Surrogate-model predictions

Fm-3m YH2(111) on P-3m1 Tm2O2S(0001) by ML-estimated r2SCAN+rVV10 (remark: this method failed a lab check: work of separation) => interface separation energy 2.22 J m⁻²
hexagonal Hf(10-11) with a cubic VTc(110) overlayer by ML-estimated r2SCAN+rVV10 => interface separation energy 4.65 J m⁻²
tetragonal Mo2N(101) with a cubic Pt(100) overlayer by ML-estimated r2SCAN+rVV10 => interface separation energy 5.53 J m⁻²
cubic LaN(100) with a tetragonal SnO(001) overlayer by ML-estimated r2SCAN+rVV10 => interface separation energy 0.73 J m⁻²
Fm-3m CaF2(111) on P-3m1 MgBe2N2(0001) by ML-estimated r2SCAN+rVV10 => interface separation energy 0.52 J m⁻²
rhombohedral B6O(0001) with a cubic LaRu2(111) overlayer by ML-estimated r2SCAN+rVV10 (remark: this method failed a lab check: work of separation) => interface separation energy 4.02 J m⁻²
P63/mmc MoS2(0001) on Pna21 ZnGeN2(010) by ML-estimated r2SCAN+rVV10 => interface separation energy 0.37 J m⁻²
R-3m LiPb(10-11) on Fd-3m MgAl2O4(100) by ML-estimated r2SCAN+rVV10 (remark: this method failed a lab check: work of separation) => interface separation energy 1.76 J m⁻²
TaN(11-20) [P-6m2] with an orthorhombic Ga(001) overlayer by ML-estimated r2SCAN+rVV10 => interface separation energy 2.69 J m⁻²
hexagonal Ru7B3(0001) with a cubic HoRh(111) overlayer by ML-estimated r2SCAN+rVV10 => interface separation energy 4.04 J m⁻²
orthorhombic BaZnOS(010) with an orthorhombic PbZrO3(001) overlayer by ML-estimated r2SCAN+rVV10 => interface separation energy 0.73 J m⁻²
cubic BaO(100) with a monoclinic YTaO4(010) overlayer by ML-estimated r2SCAN+rVV10 => interface separation energy 0.66 J m⁻²
Al-terminated Ti2AlC(0001) with a Re(0001) overlayer by ML-estimated r2SCAN+rVV10 (remark: this method has passed no lab check, and failed one on pairs that react) => work of interfacial separation per unit area 4.18 J m⁻²
tetragonal LaSF(001) with a cubic LaSe(100) overlayer by ML-estimated r2SCAN+rVV10 (remark: this method failed a lab check: work of separation) => interface separation energy 0.74 J m⁻²
cubic LiAlSi(110) with a cubic LaTe(100) overlayer by ML-estimated r2SCAN+rVV10 (remark: this method failed a lab check: work of separation) => interface separation energy 0.85 J m⁻²
Fd-3m PrPt2(110) on P4/mmm NbRu(101) by ML-estimated r2SCAN+rVV10 => interface separation energy 3.68 J m⁻²